# Values estimated by a neural network for known or invented materials

formula	space group	method	result
Mn₃Ni₂O₈	Pmn2₁, No. 31	ML-r2SCAN+U	phonon band centre 418 cm^-1
Nb3TeI4F3	P21/c	ML-r2SCAN+rVV10	electron effective mass along [001] 1.49 m0
Au₄Ge₃MgMn₂	P4̄m2, No. 115	ML-r²SCAN	absorptive part ε_2 of the complex permittivity for 633 nm light 20.3
ordered Cs₀.₅Na₀.₅Ca₃GeP	P2/m, No. 10	ML-r²SCAN	density 2.59 g/cm^3
CrCu₂O₆Rh	I4mm, No. 107	ML-r2SCAN+U	magnetization 0.132 T
Ni₂O₄Sn	Pbam, No. 55	ML-HSE	sub-bandgap reflectance 0.124
N₃OsScZr	Pm, No. 6	ML-r²SCAN	ρ × λ (worst axis) 68 ×10⁻¹⁶ Ω m²
Au₂Cu₃Ga₈	Cmmm, No. 65	ML-r²SCAN	⟨ε_2^inter⟩ (800–2500 nm) 50.4
AgHgKO₂	Pnma, No. 62	ML-r²SCAN	α_h 3.5
CFe₃O₅	Pbam, No. 55	ML-r2SCAN+U	electron effective mass along [001] 4.8 m0
Ga₂Hf₅Mg	I4/mcm, No. 140	ML-r²SCAN	Fermi-level density of states 0.81 per eV per atom
Sr2Mn2Au	C2/c	ML-r2SCAN+rVV10	E-modulus 49.1 GPa